Estimates for ideal, clean interfaces

| crystal | theory | W$_{sep}$ [J/m2] |
|---|---|---|
| P4$_2$/mnm TaO$_2$(110) on a Pbcn W$_2$C(111) substrate | ML-r²SCAN+rVV10 | 2.39 |